# Learned estimates of DFT results for possibly hypothetical materials (not simulated directly)

Task: estimate the ML-r2SCAN meta-GGA result for monoclinic Ni₅Pd₂Pt₂ (space group C2/m, No. 12).
Answer: Drude plasma energy ħΩ_p 5.11 eV

Task: estimate the ML model of the study of adsorption in HSE06+D4 (starting from r²SCAN's structures) result for the (111) surface of BiCu3O4 (space group P2/m).
Answer: ΔE_ads(OH) at the HSE06-D4 level 0.62 eV

Q: What does ML-r²SCAN+rVV10 give for the (110) surface plane of monoclinic Sr₂Pd₂Si (space group C2/c, No. 15)?
A: The work function is 2.25 eV.

Task: estimate the ML-r²SCAN+D3 result for amorphous S₅₁Ge₄₁Se₈ (remark: a learned potential made the glass).
Answer: estimated bandgap energy with band tails omitted 1.99 eV

Task: estimate the ML-r²SCAN with HSE06's shift result for amorphous B₀.₅Si₀.₄Al₀.₁O₀.₄₉N₀.₈ (remark: a learned potential made the glass; this method failed a lab check).
Answer: estimated Tauc gap 4.68 eV

Q: What does ML-r2SCAN meta-GGA give for the (107) surface of Rb2CdO2 (space group I4/mmm)?
A: The ionization energy is 3.31 eV.

Q: What does an ML model of a learned potential give for amorphous Al₂O₃-SrO-SiO₂ (molar ratio 25:37.5:37.5)?
A: The volumetric mass density is 3.22 g/cm3.

Task: estimate the ML-r2SCAN meta-GGA result for triclinic Zn₂HfGeO₆ (space group P-1, No. 2).
Answer: conduction-band effective mass 0.36 mₑ